Sr0.5Pb0.5SnO3/NaTa0.75Nb0.25O3 on BaTiO3(001) by an ML model of a dielectric-dependent hybrid + SOC (remark: this method failed a lab check) => hole barrier from the first layer into the second 0.58 eV